Estimates from a network trained on simulations for materials that may not exist:

ML-r2SCAN+U run on TiMn(VO4)3 [I-42m] finished: heat of formation = -2.2 eV/atom
an ML model of a learned potential run on melt-quenched amorphous (SiO2)0.701(Al2O3)0.24(Y2O3)0.058 finished: mass density = 2.7 g/cm^3
ML-r2SCAN run on Ti2Ga3/zinc oxide (000-1) finished: energy per unit interface area = -1.6 J/m²
ML-r2SCAN+rVV10 run on melt-quenched amorphous ZrO1.63N0.24 (remark: a learned potential made the glass) finished: formation energy E_f = -3.4 eV/atom
ML-r2SCAN+rVV10 run on melt-quenched amorphous (HfO2)0.488(Al2O3)0.22(SiO2)0.293 (remark: a learned potential made the glass) finished: mass density = 5.7 g/cm^3
ML-r2SCAN with HSE06's shift run on melt-quenched amorphous (Ta2O5)0.681(SiO2)0.319 (remark: a learned potential made the glass; this method failed a lab check) finished: predicted Tauc gap = 4.8 eV
ML-G0W0 with spin-orbit coupling run on BaV2TeO8 [P21/c] finished: predicted electronic band gap = 4.6 eV
ML-r2SCAN+rVV10 run on cobalt aluminide (111) covered by Bi3Se4(0001) (remark: this method failed a lab check) finished: W_sep = 2.7 J/m²
ML-r2SCAN run on Y5Sn3/boron phosphide (001) finished: energy per unit interface area = 0.3 J/m²
ML-LDA run on Rb2Al3ZnGa12Cu [C2] finished: B0 = 53 GPa
ML-r2SCAN run on PtGa2 [Immm], neutral Pt-site vacancy, Pt-rich finished: ΔEf = 2.2 eV
ML-r2SCAN run on melt-quenched amorphous Zr0.54Si0.46O1.45N0.36 (remark: a learned potential made the glass) finished: total dielectric constant (electronic + ionic) = 14